Estimates from a network trained on simulations for possibly hypothetical materials (not calculations):

ML-HSE06 + spin-orbit coupling run on GaAs/Al0.0625Ga0.9375As0.5P0.5 on Ge(110) (remark: this method failed a lab check) finished: conduction band offset Ec(Al0.0625Ga0.9375As0.5P0.5) − Ec(GaAs) = 0.20 eV
ML-r2SCAN run on AlIrSe3(11-20) surface (space group #160) finished: ionization potential = 5.32 eV
ML-r²SCAN+rVV10 run on film of tin(101) on bismuth metasilicate (100) (remark: this method failed a lab check) finished: work of interfacial separation = 0.97 J/m²
ML-r2SCAN run on La6As4O15 (space group #44) finished: formation energy from the elements = -2.87 eV atom⁻¹
ML-r²SCAN+rVV10 with HSE06 band edges run on barium orthovanadate (01-12) with a strontium pyroborate (001) overlayer finished: valence band offset Ev(Sr2B2O5) − Ev(Ba3V2O8) = 0.44 eV
ML-r²SCAN+rVV10 run on film of nickel(111) on C54-structured titanium disilicide (010) (remark: this method failed a lab check) finished: work of separation (WoS) = 4.13 J/m²
ML-HSE06 with spin-orbit coupling run on La6Cr2In3Ag4O14 (space group #51) finished: predicted band-gap energy = 0.14 eV
ML-r²SCAN+rVV10 with HSE06 band edges run on barium peroxide (001) with a Ga3PO7(11-20) overlayer finished: valence band offset Ev(Ga3PO7) − Ev(BaO2) = -1.70 eV
ML-r2SCAN run on MnNi2P2(103) surface (space group #139) finished: r2SCAN-calculated adsorption energy E_ads for NH3 = -0.91 eV
ML-r²SCAN+rVV10 run on Si–Y–Al–O–N glass (25.4 at.% Si, 10.5 at.% Y, 4.4 at.% Al, 32.2 at.% O and 27.4 at.% N) (remark: a learned potential made the glass) finished: ρ = 3.57 g/cm3
ML-r²SCAN+rVV10 run on Y–Al–La–O glass (16.8 at.% Y, 12 at.% Al, 11.2 at.% La and 60 at.% O) (remark: a learned potential made the glass) finished: Young's modulus E = 101 GPa
ML-HSE06 + spin-orbit coupling run on In0.25Al0.0625Ga0.6875As0.5P0.5/CdS0.6875Se0.3125 on In0.1875Ga0.8125As(001) (remark: this method failed a lab check) finished: conduction band offset Ec(CdS0.6875Se0.3125) − Ec(In0.25Al0.0625Ga0.6875As0.5P0.5) = -0.61 eV
ML-r²SCAN+U+rVV10 run on Cs4U2I3BrCl8 (space group #2) finished: formation energy from the elements = -2.00 eV atom⁻¹
ML-r²SCAN+U run on CrTiTaO6 (space group #163) finished: electron effective mass = 1.86 m_0
ML-r²SCAN+rVV10 with HSE06 band edges run on 1L WSSe (S side down)/vanadium nitride (100) (remark: this method failed a lab check) finished: n-type barrier height = 0.24 eV
ML-HSE06 run on Mg2Cd3Se5 (space group I-4m2), Zr on Cd's site (remark: further charges may be stable) finished: trap level Et − Ev (1+/0) = 2.11 eV